Estimated by a model fitted to DFT

At the surrogate r²SCAN+rVV10 level, Pm-3n Mo3Ge(100) on Fd-3m Ge(111) (remark: this method failed a lab check: work of separation) shows an interfacial work of separation of 3.1 J m-2.
At the surrogate r²SCAN+rVV10 level, an orthorhombic CoGe2(111)/orthorhombic Ni2Si(001) junction shows an interfacial work of separation of 2.88 J m-2.
At the surrogate r²SCAN+rVV10 level, Fm-3m Pt(110) on R-3m LiCoO2(10-14) (remark: this method failed a lab check: work of separation) shows an interfacial work of separation of 1.98 J m-2.
According to surrogate r²SCAN+rVV10, an orthorhombic Cu2GeTe3(121)/B32 LiGa(110) junction has an interfacial work of separation of 1.29 J m-2.
At the surrogate r²SCAN+rVV10 level, Au(111)/V2C(111) (remark: this method has passed no lab check, and failed one on pairs that react) shows an interfacial work of separation of 2.91 J m-2.
According to surrogate r²SCAN+rVV10, a cubic PbTiO3(110)/cubic LiBr(100) junction has an interfacial work of separation of 0.65 J m-2.
According to surrogate r²SCAN+rVV10, a monoclinic AlNbO4(001)/hexagonal InN(11-20) junction has an interfacial work of separation of 0.97 J m-2.
At the surrogate r²SCAN+rVV10 level, a fcc Cu(110)/orthorhombic CuSe2(001) junction shows an interfacial work of separation of 2.16 J m-2.
At the surrogate r²SCAN+rVV10 level, CuZn(110)/ReB2(10−10) (remark: this method has passed no lab check, and failed one on pairs that react) shows an interfacial work of separation of 3.82 J m-2.
At the surrogate r²SCAN+rVV10 level, a hexagonal Tc(0001)/hexagonal Cr2AlC(0001) junction shows an interfacial work of separation of 6.05 J m-2.
At the surrogate r²SCAN+rVV10 level, Fm-3m Cu(110) on Fm-3m Rh(100) shows an interfacial work of separation of 3.9 J m-2.
According to surrogate r²SCAN+rVV10, Pa-3 PdSb2(111) on Pm-3m LaZn(111) has an interfacial work of separation of 2.95 J m-2.
At the surrogate r²SCAN+rVV10 level, a body-centered cubic W(110)/chalcopyrite MgGeP2(110) junction (remark: this method failed a lab check: work of separation) shows an interfacial work of separation of 3.04 J m-2.
At the surrogate r²SCAN+rVV10 level, a hexagonal Dy(10-10)/monoclinic Al2O3(100) junction (remark: this method failed a lab check: work of separation) shows an interfacial work of separation of 1.26 J m-2.
At the surrogate r²SCAN+rVV10 level, a C49 ZrSi2(001)/hexagonal YB2(10-11) junction shows an interfacial work of separation of 2.18 J m-2.
At the surrogate r²SCAN+rVV10 level, Tl(0001) on WB(112) (α-MoB structure) (remark: this method has passed no lab check, and failed one on pairs that react) shows an interfacial work of separation of 1.49 J m-2.
At the surrogate r²SCAN+rVV10 level, a TiSi2(010) [Cmcm]/3C-Ag(111) junction shows an interfacial work of separation of 2.31 J m-2.
At the surrogate r²SCAN+rVV10 level, a hexagonal CuS(0001)/D019 Ti3Al(0001) junction shows an interfacial work of separation of 4.36 J m-2.
According to surrogate r²SCAN+rVV10, a tetragonal TaAs(001)/MgCu2-type NdPt2(100) junction has an interfacial work of separation of 3.7 J m-2.
At the surrogate r²SCAN+rVV10 level, I4/mmm TiAl3(001) on P63/mmc Mg(10-11) shows an interfacial work of separation of 2.09 J m-2.
According to surrogate r²SCAN+rVV10, Rh(001)/GaN(11−20) (remark: this method failed its lab check) has an interfacial work of separation of 2.62 J m-2.
According to surrogate r²SCAN+rVV10, a cubic RuAl(110)/orthorhombic Te2SO7(010) junction (remark: this method failed a lab check: work of separation) has an interfacial work of separation of 0.53 J m-2.
According to surrogate r²SCAN+rVV10, Fd-3m YRh2(110) on F-43m CdTe(110) (remark: this method failed a lab check: work of separation) has an interfacial work of separation of 1.8 J m-2.
According to surrogate r²SCAN+rVV10, Immm K2PtS2(011) on R3m MoS2(0001) has an interfacial work of separation of 0.34 J m-2.
At the surrogate r²SCAN+rVV10 level, Pb(111)/SrMoO3(110) (remark: this method has passed no lab check, and failed one on pairs that react) shows an interfacial work of separation of 0.76 J m-2.
At the surrogate r²SCAN+rVV10 level, a cubic ZrIr3(111)/Cu3Au-type VIr3(110) junction shows an interfacial work of separation of 4.88 J m-2.
At the surrogate r²SCAN+rVV10 level, Cu3Au(111)/4H-structured SiC(10−10) (remark: this method failed its lab check) shows an interfacial work of separation of 2.63 J m-2.
At the surrogate r²SCAN+rVV10 level, a monoclinic CoGe(001)/cubic KMnF3(100) junction (remark: this method failed a lab check: work of separation) shows an interfacial work of separation of 1.29 J m-2.
At the surrogate r²SCAN+rVV10 level, a monoclinic TaAs2(10-1)/hexagonal Ru(10-10) junction shows an interfacial work of separation of 3.38 J m-2.
According to surrogate r²SCAN+rVV10, a cubic ScPt(111)/tetragonal Ag2BaGeS4(100) junction (remark: this method failed a lab check: work of separation) has an interfacial work of separation of 1.41 J m-2.
At the surrogate r²SCAN+rVV10 level, a hexagonal AlB2(10-12)/B1 ThSe(100) junction shows an interfacial work of separation of 2.4 J m-2.
According to surrogate r²SCAN+rVV10, Cmcm YSi(010) on I4/mmm Bi2O2Te(103) (remark: this method failed a lab check: work of separation) has an interfacial work of separation of 1.74 J m-2.